Estimated by a model fitted to DFT

According to ML-r²SCAN, diffusion of interstitial W in InP (q=0) has a migration barrier of 1.12 eV.
According to ML-estimated r²SCAN, diffusion of interstitial Hf in bixbyite Y2O3 [Ia-3] (q=+4) has a migration barrier of 2.06 eV.